Machine-learning estimates (not simulated directly):

At the ML-r2SCAN, quasi-harmonic to first order level, Li1 Mn2 O16 P5 (Pc, No. 7) shows an average linear CTE at 300 K (r2SCAN) of 8.9 ppm/°C. According to ML-r²SCAN, ZrCO4 (Pmn21) has an estimated VBM–CBM gap of 4.04 eV.